Properties predicted by machine learning for materials that may not exist (not simulated directly):

With ML-r²SCAN+rVV10, we obtain for amorphous 65SrO·28GeO2·7BaO (remark: a learned potential made the glass) a density of 4.64 g cm⁻³.
With ML-r²SCAN, we obtain for cesium lead fluoride (Cs2PbF6) [P-3m1] a B0 of 23.4 GPa.